Machine-learning estimates, not calculations

## tetragonal W2B(211) with a cubic Al(100) overlayer
ML-estimated r2SCAN+rVV10 results
work of interfacial separation: 3.82 J/m²